Machine-learning estimates, not calculations

{"formula": "hafnon, HfSiO4", "case": "nearest-neighbor pair of Y replacing a Hf atom and a Sc atom occupying a Hf site", "xc": "ML-estimated HSE06", "remark": "shallow levels aren't counted", "+1/0 level relative to the VBM [eV]": 0.17}
{"formula": "Y2O3", "case": "interstitially diffusing N [-1], bixbyite", "xc": "ML-r2SCAN", "migration barrier [eV]": 1.55}
{"formula": "zinc-blende GaSb", "case": "P interstitial [-1]", "xc": "surrogate r2SCAN", "long-range migration barrier [eV]": 0.84}
{"formula": "zinc-blende BAs", "case": "complex of Mg in place of one B atom and N at an As site", "xc": "ML-HSE06", "binding energy in the neutral charge state [eV]": 1.47}
{"formula": "anatase TiO2", "sg": "I41/amd", "case": "F on O's site next to La on Ti's site", "xc": "ML-estimated HSE06", "charge-neutral pair binding energy [eV]": 2.81}
{"formula": "bulk 2H-WSe2", "case": "first-neighbour pair formed by Ti occupying one W site and one S atom in place of a host Se atom", "xc": "estimated HSE06", "energy released by the reaction S_Se(0) + Ti_W(0) → S_Se–Ti_W(0) [eV]": 0.16}
{"formula": "bulk 2H-MoS2", "case": "Cl on S's site next to Sr on Mo's site", "xc": "ML-HSE06", "fixed-charge binding energy (q = -1) [eV]": 1.49}
{"formula": "wurtzite AlN", "case": "Mg on Al's site next to Sc on Al's site", "xc": "surrogate HSE06", "binding energy of the complex formed via Mg_Al(0) + Sc_Al(0) → Mg_Al–Sc_Al(0) [eV]": 0.04}